Estimates for ideal, clean interfaces

F$\bar{4}$3m ErNiSb(110) covered by P$\bar{3}$m1 Ni$_2$In$_3$(01$\bar{1}$1) was studied in ML-predicted r2SCAN+rVV10 (remark: this method failed a lab check: work of separation), where its work of separation equals 1.83 J/m².
Fd$\bar{3}$m CoAl$_2$O$_4$(111) covered by P$\bar{3}$m1 Ba$_3$MgNb$_2$O$_9$(0001) was studied in ML-predicted r2SCAN+rVV10, where its work of separation equals 1.09 J/m².
Within ML-predicted r2SCAN+rVV10, P4$_2$/nmc Nb$_4$O$_5$(100) covered by P6/mmm YCo$_5$(10$\bar{1}$0) is found to have a work of separation of 4.41 J/m².
Pnnm OsP$_2$(010) covered by Cmcm YSi(010) was studied in ML-predicted r2SCAN+rVV10 (remark: this method failed a lab check: work of separation), where its work of separation equals 2.16 J/m².
P2$_1$3 CoSi(100) covered by Fm$\bar{3}$m HfN(100) was studied in ML-predicted r2SCAN+rVV10, where its work of separation equals 3.22 J/m².
Within ML-predicted r2SCAN+rVV10, R$\bar{3}$m MoB$_2$(10$\bar{1}$4) covered by Pm$\bar{3}$m TiRu(100) is found to have a work of separation of 4.38 J/m².
R3c BiAlO$_3$(11$\bar{2}$0) covered by Cmcm Pd$_3$S(001) was studied in ML-predicted r2SCAN+rVV10 (remark: this method failed a lab check: work of separation), where its work of separation equals 1.62 J/m².
Pm$\bar{3}$m FeNi$_3$(111) covered by C2/c Pd$_5$B$_2$(201) was studied in ML-predicted r2SCAN+rVV10, where its work of separation equals 3.63 J/m².
Within ML-predicted r2SCAN+rVV10, P6$_3$/mcm Mn$_5$Ge$_3$(10$\bar{1}$0) covered by Pm$\bar{3}$m Ti$_3$AlN(110) is found to have a work of separation of 3.76 J/m².
Within ML-predicted r2SCAN+rVV10, P4$_1$2$_1$2 Ti$_5$Si$_4$(001) covered by I4/mcm Hf$_2$Si(001) is found to have a work of separation of 4.17 J/m².
Within ML-predicted r2SCAN+rVV10, Fm$\bar{3}$m ThGe(100) covered by Pmmn Cu$_3$Ge(100) is found to have a work of separation of 2.11 J/m².
Within ML-predicted r2SCAN+rVV10, I4$_1$/a SrMoO$_4$(001) covered by I4/mcm Cr$_5$B$_3$(001) (remark: this method failed a lab check: work of separation) is found to have a work of separation of 2.33 J/m².
Within ML-predicted r2SCAN+rVV10, R-3m RbLuO2(0001) on Cmcm BaZnOS(110) is found to have a work of separation of 0.6 J/m².
P6$_3$/mmc Ru(0001) covered by P4/nmm InBi(102) was studied in ML-predicted r2SCAN+rVV10, where its work of separation equals 2.43 J/m².
Within ML-predicted r2SCAN+rVV10, P2$_1$3 FeSi(110) covered by P4$_2$/mnm MgH$_2$(110) is found to have a work of separation of 1.28 J/m².
Within ML-predicted r2SCAN+rVV10, P-6m2 WN(0001) on C2221 Y3TaO7(110) (remark: this method failed a lab check: work of separation) is found to have a work of separation of 2.55 J/m².
P2$_1$ Te$_2$O$_5$(100) covered by Pbcn W$_2$C(010) was studied in ML-predicted r2SCAN+rVV10 (remark: this method failed a lab check: work of separation), where its work of separation equals 4.14 J/m².
Within ML-predicted r2SCAN+rVV10, I4/m Ti$_5$Se$_4$(100) covered by Pm$\bar{3}$m YPt$_3$(110) is found to have a work of separation of 2.54 J/m².
Within ML-predicted r2SCAN+rVV10, Pm$\bar{3}$n V$_3$Sb(111) covered by P$\bar{6}$m2 WN(10$\bar{1}$0) is found to have a work of separation of 3.27 J/m².
Within ML-predicted r2SCAN+rVV10, Fm$\bar{3}$m Au(111) covered by Pm$\bar{3}$m Ba$_3$SnO(110) is found to have a work of separation of 1.31 J/m².
Fm-3m Pd(111) on P63/mmc GaSe(0001) was studied in ML-predicted r2SCAN+rVV10 (remark: this method failed a lab check: work of separation), where its work of separation equals 1.04 J/m².
Within ML-predicted r2SCAN+rVV10, P6/mmm ScB$_2$(10$\bar{1}$1) covered by P$\bar{3}$m1 Ti$_2$O(01$\bar{1}$1) is found to have a work of separation of 2.91 J/m².
Within ML-predicted r2SCAN+rVV10, P63/mmc Zn(0001) on P-6m2 NbN(10-11) is found to have a work of separation of 2.57 J/m².
P63/mmc Ti(0001) on Pm-3m NdZn(100) was studied in ML-predicted r2SCAN+rVV10, where its work of separation equals 3.14 J/m².